the (211) O6 Sr2 Te1 Zn1 surface [Fm$\bar{3}$m, No. 225] (from the bulk band edges) was studied in ML-HSE06, where its E$_{vac}$ − E$_{VBM}$ equals 6.68 eV. Within ML-HSE06 + spin-orbit coupling, In0.75Al0.25As/Hg0.3125Mg0.6875S0.9375Te0.0625 on Ge0.875Sn0.125(110) (remark: this method failed a lab check) is found to have a VBO (first layer − the second layer) of 1.39 eV. Cr1 Ga1 O3 [R32, No. 155] was studied in ML-HSE06, where its electronic part of the relative permittivity (ε$_{el}$) equals 4.43. a TlI(001)/Si(110) heterostructure, fit 3 was studied in ML-r2SCAN+rVV10 with HSE06 band edges, where its VBO (film − the substrate) equals -1.10 eV. Within ML-r2SCAN with HSE06's shift, Ge$_{40}$As$_{20}$S$_{40}$ glass (remark: a learned potential made the glass; this method failed a lab check) is found to have an estimated Tauc optical gap of 1.01 eV. the 4H-SiC/La$_{0.8}$Si$_{0.2}$O$_{1.6}$ interface was studied in ML-r2SCAN with hybrid band edges (remark: a learned potential made the glass; this method failed a lab check), where its ΔE$_{c}$ (barrier for electrons) equals 0.94 eV. 46.4SnO$_{2}$-22.1BaO-10.5In$_{2}$O$_{3}$-21MgO glass (mol%) was studied in ML-r2SCAN+rVV10 (remark: a learned potential made the glass), where its formation energy equals -2.16 eV per atom. ordered K$_{0.5}$Na$_{1.5}$CuP [Pm, No. 6] was studied in ML-r2SCAN+rVV10, where its hole mass equals 1.02 m_0.